ML estimates for known or invented materials (not first-principles results):

We ran ML-r2SCAN on V2Ni3Si5 in R32 and found that its density is 5.80 g/cm³.

When LaMgNb2 in Pnma is calculated with ML-r2SCAN, the resistivity times mean free path along worst axis is 26.8 ×10⁻¹⁶ Ω m².

When a neutral missing Se atom (v_Se) in Ca4SiSe2 in Pnma is calculated with ML-r2SCAN, the change of the net moment by a vacancy is 0.002 μB.

When Hf6AgBi2 in P-62m is calculated with ML-r2SCAN, the least unscreened plasma energy over polarisations is 1.59 eV.

We ran ML-r2SCAN on Nb4GaB in P4/mcc and found that its Debye temperature is 513 K.

When Lu2GdCrO6 in R3 is calculated with ML-r2SCAN+U, the highest longitudinal phonon frequency at gamma is 651 cm-1.

We ran ML-r2SCAN+rVV10 on TeS2 in Ama2 and found that its Young's modulus is 17.5 GPa.

When ScSiO3 in C2/c is calculated with ML-r2SCAN+U, the hole density of states mass is 6.7 m_e.

We ran ML-r2SCAN shifted to the HSE06 gap on Mg3ScIrS6 in R-3c and found that its onset of direct absorption at 10 per μm is 3.03 eV.

When PrScTeSO in R3m is calculated with ML-r2SCAN, the cohesive energy is 5.79 eV/atom.

When Sc6Cd5 in Immm is calculated with ML-r2SCAN, the formation energy with spin-orbit coupling is -0.24 eV/atom.

When Hf4Ge3Ru in Pmm2 is calculated with ML-r2SCAN, the absorption of a small sphere in water (700 to 1350 nm) is 5.24 μm²/μm³.

When GeTe2 in P-3m1 is calculated with ML-r2SCAN, the estimated least direct gap is 0.43 eV.

When Ta4N5 in I4/m is calculated with ML-r2SCAN, the Debye temperature of the mean phonon frequency is 698 K.

When hexagonal ZrB2(10-11) on hexagonal GaN(11-20) is calculated with ML-r2SCAN+rVV10, the shortest distance across is 1.51 Å.

When CaAuF5 in P-1 (for T = 300 K) is calculated with ML-r2SCAN, the lattice thermal conductivity is 1.65 W/(m K).

We ran ML-r2SCAN+U on LiY5Mo2O12 in Cm and found that its electron mass (along c) is 7.7 m_e.

When NaH2AsO4 in Pna21 is calculated with ML-r2SCAN, the largest harvesting figure is 1.19 GPa.

We ran ML-r2SCAN and HSE06 on Dy3BeCrSe7 in P63 and found that its largest thickness coupling k2 is 3.53 %.

When Al6NiIr2Pd2Pt in Pmm2 is calculated with ML-r2SCAN, the plasmonic quality −ε1/ε2 at 633 nm is 0.31.

We ran ML-r2SCAN+U on Ba3NiTe4 in Pmmm and found that its estimated least direct gap is 0.82 eV.

We ran ML-r2SCAN on Y2Ni4AuGe3 in P-4m2 and found that its reflectance (633 nm) is 55.0 %.

When RuPSe3 in C2/m is calculated with ML-r2SCAN+rVV10, the gap slope with pressure is -39 meV/GPa.

When Ca5Mg9Ag6Sb8Pt10 in C2 is calculated with ML-r2SCAN, the cohesive energy is 3.90 eV/atom.